Estimates for ideal, clean interfaces

LaRh2(111) covered by molybdenum(110) was studied in ML-predicted r²SCAN+rVV10, where its work of separation equals 3.2 J m-2. Within ML-predicted r²SCAN+rVV10, a film of lead(111) on cobalt disilicide (111) (remark: this method has passed no lab check, and failed one on pairs that react) is found to have a work of separation of 1.71 J m-2. Within ML-predicted r²SCAN+rVV10, calcium cyanamide (01-12) covered by Sr2PdO3(001) is found to have a work of separation of 0.82 J m-2. palladium ditelluride (0001) covered by iron platinum (001) was studied in ML-predicted r²SCAN+rVV10, where its work of separation equals 2.3 J m-2. Within ML-predicted r²SCAN+rVV10, AlInN2(110) [wurtzite (10-10)] covered by cadmium bromide (0001) [4H polytype] is found to have a work of separation of 0.37 J m-2. Within ML-predicted r²SCAN+rVV10, a film of Al3Sc(111) on hafnium germanate (112) (remark: this method failed a lab check: a work of adhesion's change between two substrates) is found to have a work of separation of 2.24 J m-2. manganese arsenide (10-10) covered by chrome carbide (100) was studied in ML-predicted r²SCAN+rVV10, where its work of separation equals 2.8 J m-2. Fm-3m Li2S(111) on P63/mmc InSe(0001) was studied in ML-predicted r²SCAN+rVV10, where its work of separation equals 0.33 J m-2. Within ML-predicted r²SCAN+rVV10, Pm-3m YPt3(110) on P63/m Nb3S4(10-10) is found to have a work of separation of 2.47 J m-2. SrCaGe(001) covered by platinum(111) was studied in ML-predicted r²SCAN+rVV10 (remark: this method failed a lab check: work of separation), where its work of separation equals 2.9 J m-2. Within ML-predicted r²SCAN+rVV10, bismuth telluride (0001) covered by ZrNi3(0001) (remark: this method failed a lab check: work of separation) is found to have a work of separation of 1.47 J m-2. Within ML-predicted r²SCAN+rVV10, bismuth metasilicate (110) covered by magnesium germanium phosphide (110) is found to have a work of separation of 1.44 J m-2. Within ML-predicted r²SCAN+rVV10, sodium chloride (100) covered by Gd3BiO3(100) is found to have a work of separation of 0.41 J m-2. Within ML-predicted r²SCAN+rVV10, Ag2BaSnS4(001) covered by LuPd(110) (remark: this method failed a lab check: work of separation) is found to have a work of separation of 1.92 J m-2. lanthanum tristannide (110) covered by Ta3B2(100) was studied in ML-predicted r²SCAN+rVV10, where its work of separation equals 2.57 J m-2. tetragonal molybdenum dioxide (001) covered by copper diselenide (010) was studied in ML-predicted r²SCAN+rVV10, where its work of separation equals 0.96 J m-2. Within ML-predicted r²SCAN+rVV10, zinc gallium telluride (100) covered by CoPt(001) (remark: this method failed a lab check: work of separation) is found to have a work of separation of 1.78 J m-2. Within ML-predicted r²SCAN+rVV10, zinc germanium arsenide (101) covered by potassium aurate (010) is found to have a work of separation of 0.33 J m-2. nickel monoaluminide (111) covered by YAg(110) was studied in ML-predicted r²SCAN+rVV10, where its work of separation equals 3.18 J m-2. Within ML-predicted r²SCAN+rVV10, Hf(0001) on NbB(111) (CrB structure) (remark: this method has passed no lab check, and failed one on pairs that react) is found to have a work of separation of 4.71 J m-2. Within ML-predicted r²SCAN+rVV10, MgPd(110) covered by lanthanum tristannide (100) is found to have a work of separation of 1.87 J m-2. C2/m Ni3Sn4(001) on P4/nmm AcOCl(001) was studied in ML-predicted r²SCAN+rVV10 (remark: this method failed a lab check: work of separation), where its work of separation equals 0.42 J m-2. Within ML-predicted r²SCAN+rVV10, Im-3m Mo(111) on Pm-3m NiAl(111) is found to have a work of separation of 3.96 J m-2. P4/mbm YB4(100) on P63/mmc Ti3AlC2(0001) was studied in ML-predicted r²SCAN+rVV10, where its work of separation equals 3.14 J m-2.